ML estimates

With ML-r²SCAN+rVV10 with HSE06 band edges, we obtain for TaAs<sub>2</sub> (100) [C2/m]/BaB<sub>2</sub>Se<sub>6</sub> (001) [Cmce] (remark: this method failed a lab check) an n-type Schottky barrier height of 1.33 eV.
With ML-r²SCAN+rVV10 with HSE06 band edges, we obtain for PdCoO<sub>2</sub> (01-12) [R-3m]/Ge<sub>2</sub>As<sub>2</sub>Te<sub>5</sub> (0001) [P-3m1] (remark: this method failed a lab check) an n-type Schottky barrier height of 0.12 eV.
Calculations on Co (0001) [P6<sub>3</sub>/mmc]/CaGe<sub>2</sub>O<sub>5</sub> (10-1) [P-1] with ML-r²SCAN+rVV10 with HSE06 band edges (remark: this method failed a lab check) yield an n-type Schottky barrier height of 1.44 eV.
Calculations on PdAs<sub>2</sub> (100) [Pa-3]/BaSnO<sub>3</sub> (100) [Pm-3m] with ML-r²SCAN+rVV10 with HSE06 band edges (remark: this method failed a lab check) yield an n-type Schottky barrier height of -0.14 eV.
Calculations on CuAu (001) [P4/mmm]/GeSe<sub>2</sub> (110) [P4<sub>2</sub>/mnm], fit 2 with ML-r²SCAN+rVV10 with HSE06 band edges (remark: this method failed a lab check) yield an n-type Schottky barrier height of 0.17 eV.
Calculations on P63/mmc Tb(0001) on R3m InSe(0001), fit 2 with ML-r²SCAN+rVV10 with HSE06 band edges (remark: this method failed a lab check; 4f levels left out) yield an n-type Schottky barrier height of 0.72 eV.
Calculations on C2/m Ni3Sn4(001) on I-42d SiO2(110) with ML-r²SCAN+rVV10 with HSE06 band edges (remark: this method failed a lab check) yield an n-type Schottky barrier height of 3.50 eV.
Calculations on Pm-3m HfRu(100) on F-43m NbFeSb(100) with ML-r²SCAN+rVV10 with HSE06 band edges (remark: this method failed a lab check) yield an n-type Schottky barrier height of 0.54 eV.
Calculations on Fm-3m Rh(111) on F-43m GaP(110) with ML-r²SCAN+rVV10 with HSE06 band edges (remark: this method failed a lab check) yield an n-type Schottky barrier height of 1.09 eV.
With ML-r²SCAN+rVV10 with HSE06 band edges, we obtain for I4/mmm Mn3Ga(001) on R-3 Y6WO12(01-12) (remark: this method failed a lab check) an n-type Schottky barrier height of 0.69 eV.
With ML-r²SCAN+rVV10 with HSE06 band edges, we obtain for FeRh (100) [Pm-3m]/CaS (100) [Fm-3m], fit 2 (remark: this method failed a lab check) an n-type Schottky barrier height of 0.81 eV.
With ML-r²SCAN+rVV10 with HSE06 band edges, we obtain for Nb<sub>4</sub>AlC<sub>3</sub> (0001) [P6<sub>3</sub>/mmc]/BaHfN<sub>2</sub> (001) [P4/nmm] (remark: this method failed a lab check) an n-type Schottky barrier height of 1.39 eV.
Calculations on Cu (111) [Fm-3m]/Ag<sub>2</sub>SO<sub>4</sub> (011) [Fddd], fit 2 with ML-r²SCAN+rVV10 with HSE06 band edges (remark: this method failed a lab check) yield an n-type Schottky barrier height of 1.26 eV.
With ML-r²SCAN+rVV10 with HSE06 band edges, we obtain for Ir<sub>2</sub>P (100) [Fm-3m]/TiS<sub>3</sub> (001) [P2<sub>1</sub>/m] (remark: this method failed a lab check) an n-type Schottky barrier height of 0.12 eV.
With ML-r²SCAN+rVV10 with HSE06 band edges, we obtain for Ni<sub>3</sub>S<sub>2</sub> (01-12) [R32]/Sc<sub>4</sub>C<sub>3</sub> (110) [I-43d] (remark: this method failed a lab check) an n-type Schottky barrier height of 0.97 eV.
Calculations on Au (110) [Fm-3m]/GaP (110) [F-43m] with ML-r²SCAN+rVV10 with HSE06 band edges (remark: this method failed a lab check) yield an n-type Schottky barrier height of 1.36 eV.
With ML-r²SCAN+rVV10 with HSE06 band edges, we obtain for WSi<sub>2</sub> (001) [I4/mmm]/Ge<sub>2</sub>As<sub>2</sub>Te<sub>5</sub> (0001) [P-3m1] (remark: this method failed a lab check) an n-type Schottky barrier height of 0.06 eV.
Calculations on Pbcn W2C(010) on P-43m Cu3VSe4(110) with ML-r²SCAN+rVV10 with HSE06 band edges (remark: this method failed a lab check) yield an n-type Schottky barrier height of 0.68 eV.
Calculations on Im-3m Fe(110) on P-1 HfZrO4(001) [baddeleyite (001)] with ML-r²SCAN+rVV10 with HSE06 band edges (remark: this method failed a lab check) yield an n-type Schottky barrier height of 1.35 eV.
Calculations on YSi<sub>2</sub> (10-10) [P6/mmm]/Lu<sub>2</sub>Ge<sub>2</sub>O<sub>7</sub> (110) [C2/m] with ML-r²SCAN+rVV10 with HSE06 band edges (remark: this method failed a lab check) yield an n-type Schottky barrier height of 1.24 eV.
Calculations on Fddd TiSi2(010) on Pmc21 ScAlN2(010) [wurtzite (10-10)] with ML-r²SCAN+rVV10 with HSE06 band edges (remark: this method failed a lab check) yield an n-type Schottky barrier height of 1.58 eV.
With ML-r²SCAN+rVV10 with HSE06 band edges, we obtain for Cu<sub>6</sub>Sn<sub>5</sub> (100) [C2/c]/Ca<sub>2</sub>Si (001) [Pnma] (remark: this method failed a lab check) an n-type Schottky barrier height of 0.53 eV.
With ML-r²SCAN+rVV10 with HSE06 band edges, we obtain for NbN (100) [Fm-3m]/V<sub>2</sub>O<sub>5</sub> (001) [P2<sub>1</sub>/m] (remark: this method failed a lab check) an n-type Schottky barrier height of 0.28 eV.
Calculations on P42/mnm IrO2(101) on Pnna BiTaO4(010) with ML-r²SCAN+rVV10 with HSE06 band edges (remark: this method failed a lab check) yield an n-type Schottky barrier height of 1.99 eV.